Estimates for ideal, clean interfaces

ML-predicted r2SCAN+rVV10 gives Fm-3m VH2(110) on Fm-3m CrN(100) (remark: this method failed a lab check: work of separation) a separation work of 2.64 J/m².
ML-predicted r2SCAN+rVV10 predicts that Pt (001) on TiN (110) (rock salt type) (remark: this method has passed no lab check, and failed one on pairs that react) has an ideal work of separation (W<sub>sep</sub>) of 3.82 J/m².
ML-predicted r2SCAN+rVV10 predicts that V<sub>3</sub>Ge (100) on a NiSi (001) substrate has a separation work of 3.49 J/m².
ML-predicted r2SCAN+rVV10 gives Pm-3m Ti3AlC(100) on P63/mmc Ru(0001) a separation work of 4.6 J/m².
ML-predicted r2SCAN+rVV10 predicts that Na (100) on a ThCl<sub>4</sub> (001) substrate (remark: this method failed a lab check: work of separation) has a separation work of 0.54 J/m².
ML-predicted r2SCAN+rVV10 predicts that Co<sub>2</sub>FeAl (111) on an YN (100) substrate (remark: this method failed a lab check: work of separation) has a separation work of 2.22 J/m².
ML-predicted r2SCAN+rVV10 gives K (110) on Ta<sub>3</sub>N<sub>5</sub> (110) (pseudobrookite type) (remark: this method failed its lab check) an ideal work of separation (W<sub>sep</sub>) of 1.02 J/m².
ML-predicted r2SCAN+rVV10 gives SrCN<sub>2</sub> (01-12) on a K<sub>3</sub>P (10-10) substrate a separation work of 0.33 J/m².
ML-predicted r2SCAN+rVV10 gives GaF<sub>3</sub> (01-12) on a Rb<sub>2</sub>SnCl<sub>6</sub> (100) substrate a separation work of 0.27 J/m².
ML-predicted r2SCAN+rVV10 gives Hf (10-10) on a TiAl (001) substrate a separation work of 3.97 J/m².
ML-predicted r2SCAN+rVV10 gives P21/c ZrO2(110) on I41/amd HfSiO4(110) a separation work of 1.31 J/m².
ML-predicted r2SCAN+rVV10 predicts that Pb (110) on an AlInP<sub>2</sub> (112) [zincblende (110)] substrate (remark: this method failed a lab check: work of separation) has a separation work of 0.76 J/m².
ML-predicted r2SCAN+rVV10 gives BaSiN<sub>2</sub> (010) on a BeTe (100) substrate a separation work of 0.56 J/m².
ML-predicted r2SCAN+rVV10 predicts that LiGa (110) on a TaSi<sub>2</sub> (0001) substrate has a separation work of 2.04 J/m².
ML-predicted r2SCAN+rVV10 gives Cu<sub>6</sub>Sn<sub>5</sub> (001) on a TlCl (110) substrate (remark: this method failed a lab check: work of separation) a separation work of 0.75 J/m².
ML-predicted r2SCAN+rVV10 gives Fm-3m NiSi2(110) on Cc Ga2Se3(010) (remark: this method failed a lab check: work of separation) a separation work of 0.85 J/m².
ML-predicted r2SCAN+rVV10 gives YIr<sub>2</sub> (111) on a Na<sub>2</sub>O (111) substrate (remark: this method failed a lab check: work of separation) a separation work of 1.21 J/m².
ML-predicted r2SCAN+rVV10 predicts that HfSiO<sub>4</sub> (110) on a ScPO<sub>4</sub> (110) substrate has a separation work of 1.3 J/m².
ML-predicted r2SCAN+rVV10 gives ZrSi (001) on a Sr<sub>3</sub>SnO (110) substrate a separation work of 0.88 J/m².
ML-predicted r2SCAN+rVV10 gives P4/mmm K2PdCl4(100) on F-43m GaP(111)B a separation work of 0.32 J/m².
ML-predicted r2SCAN+rVV10 predicts that TiAl (101) on a SrCO<sub>3</sub> (100) substrate (remark: this method failed a lab check: work of separation) has a separation work of 1.12 J/m².
ML-predicted r2SCAN+rVV10 predicts that P63/mmc Tc(10-11) on Im-3m Ta(110) has a separation work of 5.79 J/m².
ML-predicted r2SCAN+rVV10 predicts that Ga (001) on a ZnCl<sub>2</sub> (100) substrate (remark: this method failed a lab check: work of separation) has a separation work of 0.6 J/m².
ML-predicted r2SCAN+rVV10 gives Cu (111) on a NbPd<sub>3</sub> (101) substrate a separation work of 3.57 J/m².
ML-predicted r2SCAN+rVV10 gives YGe (010) on a TaS<sub>2</sub> (0001) substrate a separation work of 2.33 J/m².
ML-predicted r2SCAN+rVV10 gives HfTe<sub>3</sub> (001) on a BaHfN<sub>2</sub> (001) substrate (remark: this method failed a lab check: work of separation) a separation work of 0.81 J/m².
ML-predicted r2SCAN+rVV10 predicts that P6/mmm LaCu2(10-11) on Im-3m Mo(110) has a separation work of 3.11 J/m².
ML-predicted r2SCAN+rVV10 gives ScRh<sub>3</sub> (100) on a NaInS<sub>2</sub> (10-14) substrate (remark: this method failed a lab check: work of separation) a separation work of 2.28 J/m².
ML-predicted r2SCAN+rVV10 gives PdGe (101) on a Mn<sub>2</sub>Au (103) substrate a separation work of 2.49 J/m².
ML-predicted r2SCAN+rVV10 gives ScPd<sub>3</sub> (100) on a SiSe<sub>2</sub> (110) substrate (remark: this method failed a lab check: work of separation) a separation work of 0.99 J/m².
ML-predicted r2SCAN+rVV10 predicts that ScGe<sub>2</sub> (010) on a Ni<sub>2</sub>In<sub>3</sub> (10-10) substrate has a separation work of 2.38 J/m².
ML-predicted r2SCAN+rVV10 gives Be (0001) on MgO (110) (rock salt type) (remark: this method failed a lab check: a work of adhesion's change between two substrates) an ideal work of separation (W<sub>sep</sub>) of 1.79 J/m².